Properties predicted by machine learning for real and hypothetical materials (not first-principles results):

compound & theory & remark & result \\
\hline
a-Si$_{0.72}$B$_{0.21}$Al$_{0.07}$O$_{0.69}$N$_{0.78}$ & ML-r2SCAN+rVV10 & a learned potential made the glass & density ρ 2.61 g/cm3 \\
amorphous SiO$_{2}$/HfO$_{2}$ stack with a layer of tungsten oxide at a cation areal density of 10.9×10¹⁴ cm⁻² & ML-DFT (r2SCAN) & a learned potential made the glass; this method failed a lab check; the HfO2 is largely crystalline & shift in threshold voltage -0.222 V \\